Machine-learning estimates, not calculations

When the vacancy–Zn complex (VSi–ZnSi) in quartz (silicon dioxide) in P3221, no. 154 is calculated with ML-estimated HSE06, the pair binding energy (neutral pair from neutral constituents, positive means attraction) is 2.68 eV. We ran ML-estimated HSE06 on Mg on Ga's site next to Nb on Ga's site in zinc-blende GaP in F-43m and found that its pair binding energy ((Mg_Ga–Nb_Ga)⁺ from Mg_Ga⁻ + Nb_Ga²⁺, positive means attraction) is 0.68 eV. When K on Hf's site next to interstitial Fe in HfO2 in Pca21 is calculated with surrogate HSE06, the pair binding energy ((K_Hf–Fe_i)⁰ from K_Hf³⁻ + Fe_i³⁺, positive means attraction) is 2.49 eV. When the Mg–C complex (MgGe–CGe) in alpha-quartz germanium oxide in P3121, no. 152 is calculated with ML-estimated HSE06, the pair binding energy ((C_Ge–Mg_Ge)²⁻ from C_Ge⁰ + Mg_Ge²⁻, positive means attraction) is 0.67 eV.